Surrogate-model predictions

Q: What does estimated r²SCAN+rVV10 give for NaF (100) [Fm3̄m] grown on K₂MgH₄ (001) [I4/mmm]?
A: The work of separation per unit area is 0.3 J/m².

Task: estimate the estimated r²SCAN+rVV10 result for Zr₂Ni (211) [I4/mcm] grown on Ni₃Si (110) [Pm3̄m].
Answer: work of separation per unit area 4.8 J/m²

Q: What does estimated r²SCAN+rVV10 give for YB₂ (101̄1) [P6/mmm] grown on Nb₂Se (001) [C2/m]?
A: The work of separation per unit area is 1.7 J/m².

Q: What does estimated r²SCAN+rVV10 give for Ru (101̄1) [P6₃/mmc] grown on BN (0001) [P6₃/mmc] (remark: this method failed a lab check: work of separation)?
A: The work of separation per unit area is 0.6 J/m².

Q: What does estimated r²SCAN+rVV10 give for Cu (111) [Fm3̄m] grown on ScAlN₂ (010) [Pmc2₁] [wurtzite (10-10)] (remark: this method failed a lab check: work of separation)?
A: The work of separation per unit area is 2 J/m².

Q: What does estimated r²SCAN+rVV10 give for NaBr (110) [Fm3̄m] grown on ZnGa₂O₄ (110) [Fd3̄m]?
A: The work of separation per unit area is 0.7 J/m².

Q: What does estimated r²SCAN+rVV10 give for TiSi₂ (001) [Fddd] grown on ThCl₄ (101) [I4₁/amd] (remark: this method failed a lab check: work of separation)?
A: The work of separation per unit area is 0.6 J/m².

Task: estimate the estimated r²SCAN+rVV10 result for Cmcm TaB(001) on Pm-3m LaMg(100).
Answer: work of separation per unit area 2.7 J/m²

Task: estimate the estimated r²SCAN+rVV10 result for Zr₉S₂ (001) [I4₁/amd] grown on BaHI (001) [P4/nmm] (remark: this method failed a lab check: work of separation).
Answer: work of separation per unit area 0.6 J/m²

Q: What does estimated r²SCAN+rVV10 give for Re (0001) [P6₃/mmc] grown on LaRh (001) [Cmcm]?
A: The work of separation per unit area is 3 J/m².

Task: estimate the estimated r²SCAN+rVV10 result for CoSi (110) [P2₁3] grown on Al (110) [Fm3̄m].
Answer: work of separation per unit area 2.4 J/m²

Q: What does estimated r²SCAN+rVV10 give for LaSF (001) [P4/nmm] grown on Al₂O₃ (0001) [R3̄c]?
A: The work of separation per unit area is 1.1 J/m².

Q: What does estimated r²SCAN+rVV10 give for Fm-3m ScS(100) on P4/nmm NdOCl(001) (remark: this method failed a lab check: work of separation)?
A: The work of separation per unit area is 0.4 J/m².

Task: estimate the estimated r²SCAN+rVV10 result for PtGe₂ (101) [Pnnm] grown on ScRh₃ (100) [Pm3̄m].
Answer: work of separation per unit area 3.8 J/m²

Task: estimate the estimated r²SCAN+rVV10 result for F-43m CdSe(110) on Pa-3 SrN2O6(110).
Answer: work of separation per unit area 0.3 J/m²

Task: estimate the estimated r²SCAN+rVV10 result for R-3m Sr3P2O8(01-12) on Fm-3m NdN(100).
Answer: work of separation per unit area 0.9 J/m²

Q: What does estimated r²SCAN+rVV10 give for F-43m BN(110) on P212121 ZnO2H2(001)?
A: The work of separation per unit area is 1.3 J/m².

Q: What does estimated r²SCAN+rVV10 give for WSi₂ (110) [I4/mmm] grown on Gd₃BiO₃ (100) [C2/m] (remark: this method failed a lab check: work of separation)?
A: The work of separation per unit area is 2 J/m².

Task: estimate the estimated r²SCAN+rVV10 result for CuSe₂ (001) [Pnnm] grown on V₂C (010) [Pbcn].
Answer: work of separation per unit area 3 J/m²

Q: What does estimated r²SCAN+rVV10 give for ScAl₃ (100) [Pm3̄m] grown on LaCuO₂ (011̄2) [R3̄m] (remark: this method failed a lab check: work of separation)?
A: The work of separation per unit area is 1.7 J/m².

Task: estimate the estimated r²SCAN+rVV10 result for ScPt (110) [Pm3̄m] grown on TaNi₃ (100) [Pmmn].
Answer: work of separation per unit area 3.7 J/m²

Q: What does estimated r²SCAN+rVV10 give for PaAs (100) [Fm3̄m] grown on TaB (010) [Cmcm]?
A: The work of separation per unit area is 3.4 J/m².

Task: estimate the estimated r²SCAN+rVV10 result for Zr₅Te₆ (101̄0) [P3̄m1] grown on Nd₂O₂S (0001) [P3̄m1] (remark: this method failed a lab check: work of separation).
Answer: work of separation per unit area 0.8 J/m²

Q: What does estimated r²SCAN+rVV10 give for P63/mmc ScTe(10-10) on Cmcm Pd3Te2(110)?
A: The work of separation per unit area is 1.1 J/m².